Approximate values from a learned model (not calculations):

Q: What does ML-r²SCAN give for As3N5 (space group C2/c) (remark: without LO-TO splitting)?
A: The highest optical phonon frequency at Γ is 1353 cm⁻¹.

Q: What does ML-r²SCAN give for Zn3Sn2Sr2 (space group C2/m, #12)?
A: The predicted electronic band gap is 0.00 eV.

Q: What does ML-HSE06 give for Bi9Ca5TlO24 (space group Cm, #8)?
A: The predicted electronic band gap is 1.48 eV.

Q: What does ML-PBE0 give for SrLuNaF6 (space group Imma, #74)?
A: The electronic part of the relative permittivity (ε_el) is 1.93.